Estimates, from a fitted model

For each compound: ML-estimated C_11 [gigapascals]; ML-estimated average atomic volume [Å³]
Nb₀.₃₅Mo₀.₆₅, 367 16.54
Cs2TbAgCl6, 46.4 30.7
Ba₀.₉₅Pd₀.₀₅IF, 54 29.2
Ba₄Ge₃PdF₂₂, 72 14.49
Nb₂.₇Si₁.₃, 342 16.27
hexagonal Ca₅Sb₃O₁₂F (P6₃/m), 161 13.39
Ba3CSb2O9, 120 15.34
Sr₃As₂I₉F₁₅, 29.1 24.3